Surrogate-model predictions

According to estimated r²SCAN+rVV10, orthorhombic AgCuS(010)/cubic CsCl(100) has a work of separation of 0.47 J/m².

According to estimated r²SCAN+rVV10, Cmcm Nb2B3(010) on C2/c Y2GeO5(20-1) (remark: this method failed a lab check: work of separation) has a work of separation of 2.15 J/m².

According to estimated r²SCAN+rVV10, FeB-type ZrGe(010)/hexagonal Pt$_2$Si$_3$(0001) has a work of separation of 2.83 J/m².

According to estimated r²SCAN+rVV10, Fm-3m Ir(111) on Fd-3m Si(100) (remark: this method failed a lab check: work of separation) has a work of separation of 3.95 J/m².

According to estimated r²SCAN+rVV10, cubic BaO(100)/monoclinic As$_2$Te$_3$(001) has a work of separation of 0.56 J/m².

At the estimated r²SCAN+rVV10 level, Pm-3n Mo3Si(100) on I41/a SrWO4(001) (remark: this method failed a lab check: work of separation) shows a work of separation of 1.01 J/m².

At the estimated r²SCAN+rVV10 level, Im-3m Li(100) on P63/mmc CrSb(0001) shows a work of separation of 1.75 J/m².

At the estimated r²SCAN+rVV10 level, P63/mmc C(0001) on Ccce AuSn4(001) shows a work of separation of 0.35 J/m².

At the estimated r²SCAN+rVV10 level, P4/mcc TaTe4(100) on I-4 BAsO4(100) (remark: this method failed a lab check: work of separation) shows a work of separation of 0.25 J/m².

At the estimated r²SCAN+rVV10 level, B2 NdZn(110)/trigonal SrSb$_2$O$_6$(10-11) (remark: this method failed a lab check: work of separation) shows a work of separation of 2.83 J/m².

According to estimated r²SCAN+rVV10, cubic GaAs(110)/tetragonal BaCu$_2$O$_2$(100) has a work of separation of 0.65 J/m².

At the estimated r²SCAN+rVV10 level, tetragonal TaP(103)/Mn5Si3-type Ti$_5$Si$_3$(10-10) shows a work of separation of 3.79 J/m².

According to estimated r²SCAN+rVV10, P-62m Pd2Ge(11-21) on P21/c MoO2(010) has a work of separation of 1.05 J/m².

According to estimated r²SCAN+rVV10, orthorhombic WTe$_2$(001)/cubic AgBr(111) (remark: this method failed a lab check: work of separation) has a work of separation of 0.41 J/m².

At the estimated r²SCAN+rVV10 level, P-6m2 ZrTe(10-11) on I41md NbAs(103) shows a work of separation of 2.22 J/m².

According to estimated r²SCAN+rVV10, orthorhombic perovskite SrNbO$_3$(010)/rhombohedral LiPb(10-11) has a work of separation of 1.34 J/m².

At the estimated r²SCAN+rVV10 level, cubic ScPdSb(100)/rhombohedral AgInO$_2$(01-12) shows a work of separation of 1.66 J/m².

According to estimated r²SCAN+rVV10, Ba(110) on WSi$_2$(101) (remark: this method has passed no lab check, and failed one on pairs that react) has a work of separation of 2.11 J/m².

At the estimated r²SCAN+rVV10 level, orthorhombic ScSi(001)/MgCu2-type YNi$_2$(100) shows a work of separation of 2.82 J/m².

According to estimated r²SCAN+rVV10, Fd-3m LiGa(110) on F-43m NbFeSb(110) (remark: this method failed a lab check: work of separation) has a work of separation of 2.75 J/m².

According to estimated r²SCAN+rVV10, Fm-3m Pd(111) on R32 Ni3Se2(01-12) has a work of separation of 2.05 J/m².

According to estimated r²SCAN+rVV10, cubic Fe(110)/chalcopyrite AgAlTe$_2$(110) (remark: this method failed a lab check: work of separation) has a work of separation of 1.75 J/m².

At the estimated r²SCAN+rVV10 level, face-centered cubic Al(111)/tetragonal Sn(101) shows a work of separation of 1.28 J/m².

According to estimated r²SCAN+rVV10, tetragonal Hf$_2$Ge(112)/face-centered cubic Pd(111) has a work of separation of 4.7 J/m².

At the estimated r²SCAN+rVV10 level, P4/nmm PbClF(001) on R-3m NaTmS2(10-14) shows a work of separation of 0.65 J/m².

At the estimated r²SCAN+rVV10 level, F-43m ZnS(110) on I4mm BaSrTi2O6(110) [perovskite (100)] shows a work of separation of 0.58 J/m².

According to estimated r²SCAN+rVV10, Pm-3m ScRh3(111) on P63/mmc ZrNi3(0001) has a work of separation of 4.79 J/m².

According to estimated r²SCAN+rVV10, I4/mmm WSi2(001) on I-42m Cu2CdSnTe4(001) (remark: this method failed a lab check: work of separation) has a work of separation of 1.23 J/m².

At the estimated r²SCAN+rVV10 level, Fm-3m LuS(100) on P6/mmm LaCu2(10-11) shows a work of separation of 1.35 J/m².

According to estimated r²SCAN+rVV10, rhombohedral Ti$_8$C$_5$(01-15)/orthorhombic CaSO$_4$(001) (remark: this method failed a lab check: work of separation) has a work of separation of 0.7 J/m².

At the estimated r²SCAN+rVV10 level, P63mc GaN(10-10) on Pna21 MgSiN2(010) shows a work of separation of 1.75 J/m².

At the estimated r²SCAN+rVV10 level, cubic PdCu$_3$(110)/cubic HfRu(110) shows a work of separation of 4.06 J/m².